Output of a DFT surrogate (not first-principles results):

Within ML-DFT-r2SCAN, Ca2CoPt3Si4 in P-4m2 is found to have a real permittivity ε′ at 633 nm of -7.0.
tetragonal Ta2WPd2 in P4/mbm was studied in ML-DFT-r2SCAN, where its real permittivity ε′ at 633 nm equals 4.8.
Within ML-DFT-r2SCAN, IrY2 in P4/mmm is found to have a real permittivity ε′ at 633 nm of -0.6.
MnPd2Cu in Fm-3m was studied in ML-DFT-r2SCAN, where its real permittivity ε′ at 633 nm equals -5.0.
Nb2BiPt15Au3 in Pbam was studied in ML-DFT-r2SCAN, where its real permittivity ε′ at 633 nm equals -5.2.
Within ML-DFT-r2SCAN, orthorhombic HfCaGa4 in Cmcm is found to have a real permittivity ε′ at 633 nm of 0.3.
Within ML-DFT-r2SCAN, RhIr2Pd in C2 is found to have a real permittivity ε′ at 633 nm of -30.2.
Within ML-DFT-r2SCAN, CoNSn2 in Pmma is found to have a real permittivity ε′ at 633 nm of 4.4.
Within ML-DFT-r2SCAN, orthorhombic La3Pd in Imm2 is found to have a real permittivity ε′ at 633 nm of -11.9.
cubic Al2RuGe in F-43m was studied in ML-DFT-r2SCAN, where its real permittivity ε′ at 633 nm equals 6.4.
tetragonal YZrPd2 in P4/mmm was studied in ML-DFT-r2SCAN, where its real permittivity ε′ at 633 nm equals -4.6.
Within ML-DFT-r2SCAN, orthorhombic Sm2NiIr in Amm2 is found to have a real permittivity ε′ at 633 nm of -1.8.
Within ML-DFT-r2SCAN, Zr5Sc5Al6Ga4 in P2/c is found to have a real permittivity ε′ at 633 nm of 1.2.
Within ML-DFT-r2SCAN, rhombohedral NaIr4Sb2 in R-3m is found to have a real permittivity ε′ at 633 nm of 3.4.
monoclinic ordered SrAl0.5Ga1.5 in Cm was studied in ML-DFT-r2SCAN, where its real permittivity ε′ at 633 nm equals 9.6.
Within ML-DFT-r2SCAN, orthorhombic LaHf6N8 in Amm2 is found to have a real permittivity ε′ at 633 nm of 0.9.